crystal; symmetry; functional; result
cubic Zr4B3N; Pm-3m; ML-DFT-r2SCAN; F_vib including zero-point energy at 298 K 40 meV/atom
Sc4Mg3In; R-3m; ML-DFT-r2SCAN; longitudinal sound velocity 5.56 km s⁻¹
rhombohedral SrLa4Y3S8; R-3m; ML-r²SCAN+rVV10; wavelength of the dip in R(λ) 423 nm
Ni2O(SeO4); I41/amd; ML-r²SCAN+U; maximum spin moment within an atomic sphere 1.70 μB